Surrogate-model predictions

{"formula": "monoclinic Ni3Sn4(001)/cubic LaS(100) interface", "xc": "ML-predicted r²SCAN+rVV10", "interfacial work of separation [J m⁻²]": 1.7}